Estimates for ideal, clean interfaces

{"formula": "Fm-3m ScSe(100) on P63/mmc La(0001)", "xc": "ML-predicted r2SCAN+rVV10", "W_sep [J/m^2]": 1.35}
{"formula": "F-43m ScNiBi(110)/P6_3/mmc K3Sb(10-10) junction", "xc": "ML-predicted r2SCAN+rVV10", "W_sep [J/m^2]": 0.63}
{"formula": "C2/m TaAs2(20-1)/Fm-3m Co2FeAl(100) junction", "xc": "ML-predicted r2SCAN+rVV10", "W_sep [J/m^2]": 3.16}
{"formula": "Pm-3m YbHg(100)/Cmc2_1 WP2(010) junction", "xc": "ML-predicted r2SCAN+rVV10", "W_sep [J/m^2]": 2.62}
{"formula": "P4_2/m PdS(100)/Fm-3m KBr(100) junction", "xc": "ML-predicted r2SCAN+rVV10", "W_sep [J/m^2]": 0.42}
{"formula": "Im-3m Cr(110)/Fm-3m Cs2ZrCl6(110) junction", "xc": "ML-predicted r2SCAN+rVV10", "remark": "this method failed a lab check: work of separation", "W_sep [J/m^2]": 0.76}
{"formula": "P2_1/c SrBiO3(10-1)/R-3m CuGaO2(01-12) junction", "xc": "ML-predicted r2SCAN+rVV10", "W_sep [J/m^2]": 1.51}
{"formula": "P4_2/mnm RuO2(100)/Pnma MgB4(101) junction", "xc": "ML-predicted r2SCAN+rVV10", "remark": "this method failed a lab check: work of separation", "W_sep [J/m^2]": 2.76}